Task: estimate the ML-DFT-r2SCAN result for Bi4InS7 (Cm, No. 8).
Answer: plasma frequency 2.0 eV

Task: estimate the ML-DFT-r2SCAN result for Sc5Si3 (P63/mcm).
Answer: plasma frequency 1.8 eV

Task: estimate the ML-DFT-r2SCAN result for Y2Zr2Zn3Re3Os2 (P-62m, No. 189).
Answer: plasma frequency 2.7 eV

Task: estimate the ML-DFT-r2SCAN result for Ta12Ti3Sb (Pmmm, No. 47).
Answer: plasma frequency 3.0 eV

Task: estimate the ML-DFT-r2SCAN result for Sc3CuSi3 (C2/m).
Answer: plasma frequency 2.2 eV

Q: What does ML-r2SCAN+U give for Pb3TiO4 (Pmc2_1, No. 26)?
A: The plasma frequency is 3.0 eV.

Task: estimate the ML-DFT-r2SCAN result for Ni4Cu7Zn (P-1).
Answer: plasma frequency 5.1 eV

Task: estimate the ML-DFT-r2SCAN result for TiIn4Cu18Pt (P4/m, No. 83).
Answer: plasma frequency 4.2 eV